formula; symmetry; functional; remark; result
Sn4IrSc; No. 147; ML-DFT (r2SCAN); -; ΔHf -0.37 eV/atom
monolayer ZrS2 on IrTe2; -; ML-r²SCAN+rVV10 with HSE06 band edges; this method failed a lab check; Schottky barrier to the conduction band 0.30 eV
PdBeBa3O6; No. 167; ML-DFT (r2SCAN); -; static dielectric constant 14.9
Rh3PtPd2Mn3O18; No. 164; ML-DFT (r2SCAN); -; estimated band gap 0.00 eV
1L SnSe2 supported on Nb(110); -; ML-r²SCAN+rVV10 with HSE06 band edges; this method failed a lab check; Schottky barrier to the conduction band 0.59 eV
Fm-3m Ir(110) on Pna21 BiInO3(010); -; ML-r²SCAN+rVV10; this method failed a lab check; work of separation per unit area 2.19 J m-2
In3Ru/a-ZrO2 stack; -; ML-DFT (r2SCAN); "a learned potential made the glass; this method failed a lab check"; effective workfunction Φ_eff 3.97 eV
ScGeSbO6; No. 102; ML-DFT (r2SCAN); -; static dielectric constant 13.9